ML-DFT (r2SCAN) predicts that Rb2SnF4 [Pmmn] has a predicted band-gap energy of 3.85 eV.
ML-r²SCAN+rVV10 predicts that Cd8Zn23PdTe32 [P-42m] has a predicted band-gap energy of 0.26 eV.